# ML estimates for real and hypothetical materials

ML-r²SCAN run on CsSi8PH2 [P-43m] finished: hole mass = 0.6 m_e